| Crystal | Theory | Remark | Result |
|---|---|---|---|
| SrZr0.25Ti0.75O3/SrZrO3 on Ba0.5Sr0.5ZrO3(001) | an ML model of a dielectric-dependent hybrid with spin–orbit coupling | this method failed a lab check | valence band offset E<sub>v</sub>(SrZr<sub>0.25</sub>Ti<sub>0.75</sub>O<sub>3</sub>) − E<sub>v</sub>(SrZrO<sub>3</sub>) 0.8 eV |
| SrHf<sub>0.5</sub>Zr<sub>0.5</sub>O<sub>3</sub>–Ba<sub>0.5</sub>Ca<sub>0.5</sub>Sn<sub>0.75</sub>Ti<sub>0.25</sub>O<sub>3</sub> heterointerface, pseudomorphic on PrScO<sub>3</sub>(001) | an ML model of a dielectric-dependent hybrid with spin–orbit coupling | this method failed a lab check | valence band offset E<sub>v</sub>(SrZr<sub>0.5</sub>Hf<sub>0.5</sub>O<sub>3</sub>) − E<sub>v</sub>(Ba<sub>0.5</sub>Ca<sub>0.5</sub>Sn<sub>0.75</sub>Ti<sub>0.25</sub>O<sub>3</sub>) 0.0 eV |